Learned estimates of DFT results for materials that may not exist.

Compound, Space group, Method, Remark, Estimated bandgap [eV]
Sc4Mn6Cr3SiC6, P-3m1, ML-HSE06, -, 0.00
triclinic Al2Zn2As4Se3S2, P-1, ML-GW (G0W0@r2SCAN), -, 1.97
orthorhombic Sr6FeAg5O11, Pmm2, ML-HSE06, -, 0.44
monoclinic SmTa2Fe3SiO13, C2, ML-HSE06, 4f levels left out, 3.57
Bi2GaAlO6, P21/c, ML-HSE06, -, 3.67
trigonal LiFeAlH6, P312, ML-HSE06, -, 3.39
orthorhombic DyCu2AsS4, Pmn21, ML-HSE06, 4f levels left out, 1.58
tetragonal SrRhAtO6, P4bm, ML-HSE06, -, 0.93
rhombohedral Fe7O12, R-3, ML-HSE06, -, 0.34
tetragonal ordered CdTe0.5S0.5, P-4m2, ML-HSE06, -, 1.36
tetragonal Pd5ZnSe, P4/mmm, ML-HSE06, -, 0.00
monoclinic Sr4CsSb, C2/c, ML-HSE06, -, 0.00
triclinic Ga7Ru(BZn4)8, P1, ML-HSE06, -, 0.00
MgB9N, R-3m, ML-HSE06, -, 2.19
hexagonal K3Ra3Ac2O9, P63/m, ML-HSE06, -, 0.00
tetragonal Al2SiTe, I-42d, ML-G0W0 with spin-orbit coupling, -, 1.68
cubic Y2Mg2Cu9SbPt, F-43m, ML-HSE06, -, 0.00
Gd4C2Cl3, Pnma, ML-HSE06, -, 0.00
monoclinic Ti2TeF12, P21/m, ML-HSE06, -, 5.14
orthorhombic CrGeO3, Pmma, ML-HSE06, -, 2.93
rhombohedral Mo3Nb(PO4)6, R3, ML-HSE06, -, 1.13
trigonal TlMgLaBr6, P-31c, ML-HSE06, -, 4.50
monoclinic CsMnS2, P21/m, ML-HSE06, -, 1.59
monoclinic CdSb2PbSe4Cl2, C2/m, ML-HSE06, -, 1.42